Estimates, from a fitted model

ML-estimated refractive index
AsMgOSm [R-3m, rhombohedral] 2.9
LiRbSeO4 1.5
As2Pb3Se8 3.5
Ba0.2Sr0.8SnO3 [Pnma, orthorhombic] 2.0
Ba2F15Na3Os2 1.5
cadmium sulphite (CdSO3) [P2_1/c, monoclinic] 1.8
Se4Y2Zn 2.5
Cs2I6Ir 2.4